These calculated values have been blurred a little, so none is exact

monoclinic HfO2, vacant O site paired with the Sr-on-Hf substitution at nearest-neighbour distance
functional: approximate HSE06
transition level above valence band (0/-1): 4.81 eV